Approximate values from a learned model for materials that may not exist (not simulated directly):

At the ML-r2SCAN and r2SCAN+rVV10 level, BaCa₂Mg₂Te₅ (R3̄c) shows an electronic permittivity of 6.03.